Machine-learning estimates, not calculations

tetragonal CoSn2(100)/monoclinic Ta2O5(100) stack; estimated r2SCAN+rVV10 (remark: this method failed a lab check: work of separation); ideal work of separation 0.52 J/m²
orthorhombic CrB(010)/tetragonal CoPt(001) stack; estimated r2SCAN+rVV10; ideal work of separation 5.56 J/m²
Pnma PtGe(101) on P42/mnm MgF2(110); estimated r2SCAN+rVV10 (remark: this method failed a lab check: work of separation); ideal work of separation 0.42 J/m²
P63/mmc V2GaC(0001) on Fm-3m Ca(111); estimated r2SCAN+rVV10; ideal work of separation 2.3 J/m²
cubic Ir(110)/orthorhombic Zr3AlN(001) stack; estimated r2SCAN+rVV10; ideal work of separation 5.51 J/m²
P6/mmm VB2(10-12) on Fm-3m TbAs(100); estimated r2SCAN+rVV10; ideal work of separation 2.52 J/m²
AuCu3-type TmIn3(111)/trigonal CaIr2P2(0001) stack; estimated r2SCAN+rVV10 (remark: this method failed a lab check: work of separation); ideal work of separation 2.3 J/m²
trigonal Ta2C(0001)/fcc Co(100) stack; estimated r2SCAN+rVV10; ideal work of separation 5.28 J/m²
TiN(001)/O-ended PtCoO2(0001); estimated r2SCAN+rVV10 (remark: this method has passed no lab check, and failed one on pairs that react); ideal work of separation 3.53 J/m²
CaCu5-type ThIr5(10-10)/tetragonal AgTcO4(101) stack; estimated r2SCAN+rVV10 (remark: this method failed a lab check: work of separation); ideal work of separation 2.77 J/m²
Imma Zn2SnO4(001) [spinel (100)] on I-42d AgInS2(101); estimated r2SCAN+rVV10; ideal work of separation 1.08 J/m²